Output of a DFT surrogate for real and hypothetical materials:

[ML-r²SCAN+rVV10] C₁₃H₁₂O₂S₂ (space group P-1, no. 2): bulk modulus = 11.9 GPa
[ML-r²SCAN with HSE06 band edges] BiCoSe (space group P2₁3, no. 198), As incorporated on the Se sublattice (remark: further charges may be stable): transition level above valence band (0/-1) = 0.01 eV
[ML-r²SCAN+rVV10 with HSE06 band edges] 1L PtTe₂ supported on Au(110) (remark: this method failed a lab check): electron barrier = 0.74 eV
[ML-r²SCAN+rVV10] amorphous Al61Si21Ge18 oxide (remark: a learned potential made the glass): formation energy = -2.83 eV/atom
[ML-r²SCAN] SrGa2SiO6 (space group P21/c): static dielectric constant = 9.5
[ML-r²SCAN+rVV10] BaSb2(PO4)4 (space group R-3): electron effective mass = 0.85 electron masses
[ML-r²SCAN] Y4N2TeS2 (space group C2/m): hole mass = 0.52 m_e
[ML-r²SCAN] Dy2Pd2Pb (space group P4/mbm): phonon-limited resistivity at 300 K = 27.4 μΩ cm
[ML-r²SCAN] BaAsO₃ (space group P1, no. 1): bulk modulus = 37.0 GPa
[ML-r²SCAN+rVV10] amorphous Ge31In19Se50 (remark: a learned potential made the glass): formation energy = -0.27 eV/atom
[an ML model of a dielectric-dependent hybrid with spin–orbit coupling] BaGe₀.₅Hf₀.₅O₃/SrSnO₃ (substrate: Ba₀.₅Pb₀.₅Sn₀.₅Ti₀.₅O₃(001)) (remark: this method failed a lab check): electron barrier from the first layer into the second = -2.51 eV
[ML-r²SCAN with HSE06's shift] a-Ge₀.₁₁As₀.₄Te₀.₂₂S₀.₂₇ (remark: a learned potential made the glass; this method failed a lab check): estimated Tauc gap = 1.07 eV
[ML-r²SCAN] YInCo4 (space group I-4m2), (114) surface: surface energy = 1.62 J/m²
[ML-RPBE] ZrPdZn₄(11-22) surface (space group P6/mmm, no. 191): adsorption energy of O by RPBE = -1.43 eV
[ML-r²SCAN+U+rVV10] VNi3H8F8 (space group P-3m1): hole mass = 27.8 m_e
[ML-HSE06] MgSnO₃ (space group R3c, no. 161), interstitial H atom (remark: further charges may be stable): transition level above valence band (+1/0) = 4.11 eV
[ML-r²SCAN with hybrid band edges] amorphous AlLuO3 on GaN (remark: a learned potential made the glass; this method failed a lab check): electron barrier = 1.92 eV
[ML-r²SCAN] Al₃₂O₄₇ (space group P1, no. 1): mean linear thermal expansion at 300 K = 4.9 ppm/K
[ML-r²SCAN] NaPtZn₂Al₄ (space group P4/mmm, no. 123): phonon-limited resistivity at 300 K = 9.3 μΩ cm
[ML-r²SCAN with HSE06 band edges] orthorhombic AgAlO₂, Cl incorporated on the O sublattice (remark: further charges may be stable): transition level above valence band (+1/0) = 2.36 eV
[ML-r²SCAN] Sb₄SeS₅ (space group Pmn2₁, no. 31): hole mass = 1.02 m_e
[an ML model of the study of a defect (r²SCAN, against HSE06's band edges, with one trapped carrier's self-interaction removed)] GeSi₂O₆ (space group C2/c, no. 15), interstitial Ta atom (remark: further charges may be stable): defect's formation energy in mid-gap, under the growth that favours it = 4.20 eV
[ML-r²SCAN] La3Rh3Sb4 (space group I-43d): shear modulus = 35.2 GPa
[ML-r²SCAN+rVV10 with HSE06 band edges] Cr(110) on GeO2(0001) (quartz structure): electron barrier = 0.93 eV